# Properties predicted by machine learning for real and hypothetical materials (not simulated directly)

| crystal | space group | theory | remark | result |
|---|---|---|---|---|
| KNbO₃–PbHf₀.₅Ti₀.₅O₃ heterointerface (substrate: KTa₀.₅Nb₀.₅O₃(001)) | - | an ML model of a dielectric-dependent hybrid + SOC | this method failed a lab check | electron barrier from the first layer into the second layer 1.13 eV |
| NiPt2Al8 | Immm | ML-r²SCAN | - | formation energy per atom -0.64 eV atom⁻¹ |
| 1L-PdS₂ on a TiN(100) electrode | - | ML-r2SCAN+rVV10 | - | unrelaxed interfacial cleavage energy 1.14 J m⁻² |
| Ca₃Fe₈MoO₁₆ | I4₁/a | ML-r2SCAN+U | - | bulk modulus B0 163 GPa |
| β-hafnium nitride iodide | - | ML-r2SCAN+rVV10 | - | bulk modulus B0 53 GPa |
| Mn₃NiSi₄ | R3 | ML-r²SCAN | - | predicted band-gap energy 0.00 eV |
| amorphous Si52P19Mg17B12 oxide | - | ML-r²SCAN | a learned potential made the glass | static relative permittivity εr 4.56 |
| Sc₂O₃Ga₄ | Cmce | ML-r²SCAN | - | free-carrier plasma frequency 3.83 eV |